A fitted model's guesses for materials that may not exist (not calculations):

Calculations on a tetragonal TeO$_2$(101)/orthorhombic Sr$_2$PdO$_3$(001) heterostructure with ML-r²SCAN+rVV10 with HSE06 band edges yield a valence band discontinuity ΔE$_v$ (positive if higher in TeO$_2$) of -1.59 eV.
Calculations on a hexagonal GaS(0001)/cubic Ge(100) heterostructure with ML-r²SCAN+rVV10 with HSE06 band edges yield a valence band discontinuity ΔE$_v$ (positive if higher in GaS) of -1.67 eV.